All results below come from a machine-learned surrogate that estimates what the named method would give; none is a calculation or measurement. Some random noise has been added.

Going by ML-predicted HSE06, the sequential binding energy (energy with which the preformed neutral cluster holds one further neutral interstitial) for Si containing a single S interstitial attached to a complex of one vacancy and one In on adjoining lattice sites should be 4.69 eV.
Entry for Si (Fd-3m) with the Ge_Si substitutional defect sitting right next to Co at an interstitial site: ML-predicted HSE06 binding energy (cost of moving the two defects far apart, all species neutral) = 0.1 eV.
Method: ML-predicted HSE06; property: neutral-pair binding energy; structure: one Zn atom in place of a host Ge atom next to interstitial W in Ge; value: about 1.4 eV.
With exchange and correlation described by ML-predicted r2SCAN, the interface segregation energy (referenced to the dopant inside the semiconductor, negative if the best interface site attracts it) for Te on the Si sublattice at the interface of SiGe(001) with an overlayer of Ni2Si (Co2Si type) (remark: an idealized interface) is about -2.57 eV.
For the relaxed separation work (lower of the values for leaving the impurity on the film or on the substrate) of Ca(111) in contact with Ti-ended Ti2AlC(0001) (211 MAX structure) across an interface containing 6.2 atoms/nm² of N (remark: not checked against measurements), ML-predicted r2SCAN yields 2.3 J/m2.
In the case of Bi on a host lattice site at the junction of V3Pd and Si(111) (remark: an idealized interface), the bulk-to-interface transfer energy (dopant energy at the best interface site minus that in the semiconductor) from ML-predicted r2SCAN is about -1.5 eV.
The entry for a single W interstitial and La occupying one Ge site in adjacent positions in the Ge (Fd-3m) lattice records the ML-predicted HSE06 binding energy (drop in energy from two distant neutral defects to one neutral pair) as 2.3 eV.
Turning to substitutional C placed at the ScSi-on-Ge(001) interface (remark: an idealized interface), the ML-predicted r2SCAN interface segregation energy (referenced to the dopant inside the semiconductor, negative if the best interface site attracts it) amounts to -1.4 eV.
ML-predicted HSE06 binding energy (neutral pair relative to its separate neutral parts, positive if bound) for the Ni_Si substitutional defect paired with S at a site normally held by Si at nearest-neighbour distance in Si (Fd-3m): about 2.2 eV.
In the case of an interstitial Zr atom at the buried interface of amorphous TaYO4-covered Si(001) (remark: an idealized interface; a learned potential made the glass), the segregation energy (negative when the best interface site is more stable than a site inside the semiconductor) from ML-predicted r2SCAN is -1.4 eV.
The entry for a single Mg atom replacing Si at the buried interface of TiCu-covered Si(001) (remark: an idealized interface) records the ML-predicted r2SCAN segregation energy (final minus initial energy as the dopant leaves the semiconductor interior for the best interface site) as -2.7 eV.
For reference, the ML-predicted r2SCAN dopant segregation energy for an extra Co atom between lattice sites at the Si(001) face beneath a layer of YH2 (relaxed from COD 9009050) (remark: an idealized interface) is -1.14 eV.
The short answer is that the ML-predicted r2SCAN relaxed work of adhesion for the Pd(111)/Zr-ended ZrB2(0001) (aluminium diboride structure) interface with 9.9 B atoms per square nanometre (remark: not checked against measurements) is 4.3 J/m2.
ML-predicted r2SCAN+rVV10 puts the relaxed separation work (lower of the values for leaving the impurity on the film or on the substrate) for an interface holding F impurities at 1.0e15 cm⁻² between Ga(010) and rutile-type TiO2(110) (remark: this method failed a lab check: a work of adhesion's change between two substrates) at 1.4 J/m².
For the W(110)/rock salt-type NaF(001) stack with 9.6 O atoms per square nanometre between the layers (remark: not checked against measurements), ML-predicted r2SCAN gives the relaxed separation work as 0.13 J/m².
As for the Os(0001)/Pt-ended delafossite-type PtCoO2(0001) stack with an amount of Cl equivalent to 0.14 ML between the layers (remark: this method has passed no lab check, and failed one on pairs that react), the interfacial work of separation (both surfaces relaxed, impurity retained by the one that binds it more strongly) with ML-predicted r2SCAN+rVV10 comes out at 3.8 J/m2.
Applied to Ba occupying one Ge site with substitutional Bi on the O site as its nearest neighbour in quartz-type GeO2, ML-predicted HSE06 gives the defect binding energy (pair and separate parts all uncharged, positive means bound) as about 5.7 eV.
